Machine-learning estimates for known or invented materials:

With ML-DFT (r2SCAN), we obtain for a neutral N vacancy (V(N)) in tetragonal Ti₈AlSi₇N₁₆ [No. 82] (at the N-rich extreme) a ΔEf of 3.06 eV.

Calculations on a neutral Te vacancy (V(Te)) in monoclinic K₃La₂YTe₆ [No. 12] (at the Te-rich extreme) with ML-r2SCAN+rVV10 yield a ΔEf of 4.45 eV.

Calculations on a neutral Be vacancy (V(Be)) in tetragonal BePdAl₂ [No. 136] (at the Be-rich extreme) with ML-DFT (r2SCAN) yield a ΔEf of 0.31 eV.

With ML-DFT (r2SCAN), we obtain for a neutral S vacancy (V(S)) in tetragonal Er₁₅Sc₆Te₈S₂₁ [No. 123] (at the S-rich extreme) a ΔEf of 4.75 eV.

Calculations on a neutral Rh vacancy (V(Rh)) in cubic Ti₄Rh₇Ge₆ [No. 229] (at the Rh-rich extreme) with ML-DFT (r2SCAN) yield a ΔEf of 1.84 eV.

With ML-r2SCAN+rVV10, we obtain for a neutral In vacancy (V(In)) in trigonal InSe [No. 164] (at the In-rich extreme) a ΔEf of 2.48 eV.

With ML-DFT (r2SCAN), we obtain for a neutral O vacancy (V(O)) in cubic MgBeFeO₄ [No. 227] (at the O-rich extreme) a ΔEf of 1.48 eV.

Calculations on a neutral S vacancy in LaYCu2Ni2S8 [C2] (S-rich) with ML-r2SCAN+rVV10 yield a ΔEf of 1.05 eV.

With ML-DFT (r2SCAN), we obtain for a neutral N vacancy (Vac(N)) in trigonal V₂N [No. 164] (at the N-rich extreme) a ΔEf of 3.23 eV.

Calculations on a neutral Co vacancy (Vac(Co)) in orthorhombic Ti₄V₃Co₅ [No. 38] (at the Co-rich extreme) with ML-DFT (r2SCAN) yield a ΔEf of 1.95 eV.

Calculations on a neutral K vacancy (V(K)) in rhombohedral KZr₂Cd₃ [No. 166] (at the K-rich extreme) with ML-DFT (r2SCAN) yield a ΔEf of 0.88 eV.

With ML-DFT (r2SCAN), we obtain for a neutral Mo vacancy (V(Mo)) in tetragonal Y₂Mo₃O₁₂ [No. 113] (at the Mo-rich extreme) a ΔEf of 12.09 eV.

With ML-DFT (r2SCAN), we obtain for a neutral vanadium vacancy (Vac(V)) in tetragonal V₄O₅ [No. 137] (at the V-rich extreme) a ΔEf of 1.52 eV.

With ML-DFT (r2SCAN), we obtain for a neutral Mn vacancy (V(Mn)) in orthorhombic Ti₅Mn₄Fe [No. 61] (at the Mn-rich extreme) a ΔEf of 1.59 eV.

Calculations on a neutral Al vacancy (V(Al)) in tetragonal LiAlSi₂As₄ [No. 112] (at the Al-rich extreme) with ML-DFT (r2SCAN) yield a ΔEf of 3.51 eV.

Calculations on a neutral N vacancy (V(N)) in rhombohedral Zr₆AlN [No. 148] (at the N-rich extreme) with ML-DFT (r2SCAN) yield a ΔEf of 4.23 eV.

With ML-DFT (r2SCAN), we obtain for a neutral Hf vacancy (V(Hf)) in rhombohedral Hf₆Zr₆ZnGa₄Cu [No. 166] (at the Hf-rich extreme) a ΔEf of 1.67 eV.

With ML-DFT (r2SCAN), we obtain for a neutral S vacancy in Al6S7 [P21/m] (S-rich) a ΔEf of 3.10 eV.

With ML-r2SCAN+rVV10, we obtain for a neutral Rb vacancy in RbLiCoMnSe3 [C2/m] (Rb-rich) a ΔEf of 3.06 eV.

With ML-DFT (r2SCAN), we obtain for a neutral O vacancy (V(O)) in tetragonal Ba₃GeO₅ [No. 140] (at the O-rich extreme) a ΔEf of 4.37 eV.

With ML-DFT (r2SCAN), we obtain for a neutral Zr vacancy (V(Zr)) in tetragonal Zr₂Ag₂Sn [No. 139] (at the Zr-rich extreme) a ΔEf of 1.67 eV.

Calculations on a neutral Zn vacancy in Zr2Zn2Ag [Cmcm] (Zn-rich) with ML-DFT (r2SCAN) yield a ΔEf of 1.72 eV.

With ML-DFT (r2SCAN), we obtain for a neutral O vacancy (V(O)) in triclinic Y₂As₄O₉ [No. 2] (at the O-rich extreme) a ΔEf of 3.50 eV.

Calculations on a neutral S vacancy in LiZn2GaS4 [I-42m] (S-rich) with ML-r2SCANh yield a ΔEf of 3.60 eV.